Q: What does ML-r²SCAN give for MgHfPdZn (F-43m)?
A: The estimated band gap is 0.0 eV.

Task: estimate the ML-r²SCAN result for AuScW$_{2}$O$_{8}$ (P2/c, monoclinic).
Answer: estimated band gap 1.7 eV

Task: estimate the ML-r²SCAN result for Y$_{6}$SnSc$_{2}$S$_{3}$ (Pmn2$_{1}$, orthorhombic).
Answer: estimated band gap 0.0 eV

Task: estimate the ML-r²SCAN result for La$_{2}$V$_{2}$Ba$_{2}$C (I4/mmm, tetragonal).
Answer: estimated band gap 0.0 eV

Q: What does ML-r²SCAN give for MgPt$_{6}$Bi (P4/mmm, tetragonal)?
A: The estimated band gap is 0.0 eV.

Task: estimate the ML-r²SCAN result for Al$_{40}$Zn$_{7}$Cu (P-4c2, tetragonal).
Answer: estimated band gap 0.0 eV

Q: What does ML-r²SCAN give for Mn$_{9}$W$_{12}$(OH)$_{2}$S$_{24}$Br$_{16}$ (P3, trigonal)?
A: The estimated band gap is 1.3 eV.

Task: estimate the ML-r2SCAN+rVV10 result for Na$_{2}$LuScS$_{4}$ (P-3m1, trigonal).
Answer: estimated band gap 2.3 eV